Surrogate-model predictions

Crystal	Method	Remark	Result
anti-ThCr2Si2-type Gd₂BiO₂(101)/orthorhombic TlAgTe(100)	surrogate r2SCAN+rVV10	this method failed a lab check: work of separation	work of separation per unit area 0.68 J/m2
fcc Pt(111)/orthorhombic Ag₂BaSnSe₄(001)	surrogate r2SCAN+rVV10	this method failed a lab check: work of separation	work of separation per unit area 1.84 J/m2
hexagonal Be(0001)/orthorhombic Co₂Si(001)	surrogate r2SCAN+rVV10	-	work of separation per unit area 3.46 J/m2
rhombohedral Ni₃S₂(011̄2)/cubic ScPt(110)	surrogate r2SCAN+rVV10	-	work of separation per unit area 2.81 J/m2
Pm-3m SrHg(100) on R-3c AlF3(11-20)	surrogate r2SCAN+rVV10	this method failed a lab check: work of separation	work of separation per unit area 0.99 J/m2
hexagonal Tm(0001)/MAX-phase V₂GaC(0001)	surrogate r2SCAN+rVV10	-	work of separation per unit area 3.68 J/m2
orthorhombic MgB₄(100)/cubic PbSe(111)	surrogate r2SCAN+rVV10	-	work of separation per unit area 0.83 J/m2
fcc Cu(110)/wurtz-stannite AgCd₂GaS₄(100)	surrogate r2SCAN+rVV10	this method failed a lab check: work of separation	work of separation per unit area 1.6 J/m2
rhombohedral As(0001)/tetragonal Ta₂Ni(110)	surrogate r2SCAN+rVV10	-	work of separation per unit area 3.26 J/m2
orthorhombic ZrGe₂(010)/orthorhombic Ni₂Ge(001)	surrogate r2SCAN+rVV10	-	work of separation per unit area 3.9 J/m2
monoclinic BiO₂(100)/rhombohedral CaPtF₆(011̄2)	surrogate r2SCAN+rVV10	-	work of separation per unit area 0.3 J/m2
cubic Nb₃Sn(100)/orthorhombic Sb₂S₃(100)	surrogate r2SCAN+rVV10	this method failed a lab check: work of separation	work of separation per unit area 2.6 J/m2
P-3m1 TiTe2(0001) on C2/m Y2Si2O7(110)	surrogate r2SCAN+rVV10	this method failed a lab check: work of separation	work of separation per unit area 0.37 J/m2
hexagonal MoC(101̄0)/orthorhombic LaAsTe(001)	surrogate r2SCAN+rVV10	this method failed a lab check: work of separation	work of separation per unit area 1.57 J/m2
orthorhombic Pd₃Te₂(010)/AlB2-type YbSi₂(101̄1)	surrogate r2SCAN+rVV10	-	work of separation per unit area 2.06 J/m2
P63mc ZnO(10-10) on 4H SiC(11-20)	surrogate r2SCAN+rVV10	-	work of separation per unit area 2.56 J/m2
Pt(111)/HfO₂(110) (polar orthorhombic hafnia type) interface	surrogate r2SCAN+rVV10	this method failed a lab check: a work of adhesion's change between two substrates	interface separation energy 1.7 J/m2
Ba(110) on SiO2(0001) (quartz structure)	surrogate r2SCAN+rVV10	this method failed a lab check: a work of adhesion's change between two substrates	interface separation energy 0.4 J/m2
tetragonal PaAs₂(001)/tetragonal CoPt(100)	surrogate r2SCAN+rVV10	-	work of separation per unit area 3.55 J/m2
hexagonal Pd₂Si(101̄0)/tetragonal Y₂BiO₂(101)	surrogate r2SCAN+rVV10	-	work of separation per unit area 1.45 J/m2
cubic MgTe₂(100)/SiO₂(001) [P4₁2₁2]	surrogate r2SCAN+rVV10	-	work of separation per unit area 1.76 J/m2
cubic ZnGa₂O₄(110)/tetragonal InGaAs₂(100) [zincblende (110)]	surrogate r2SCAN+rVV10	-	work of separation per unit area 1.17 J/m2
Ca(001) on RuSi(110) (caesium chloride structure)	surrogate r2SCAN+rVV10	this method has passed no lab check, and failed one on pairs that react	interface separation energy 2.07 J/m2
CuZn(110)/wolframite-type InTaO₄(1̄11) interface	surrogate r2SCAN+rVV10	this method failed a lab check: a work of adhesion's change between two substrates	interface separation energy 1.06 J/m2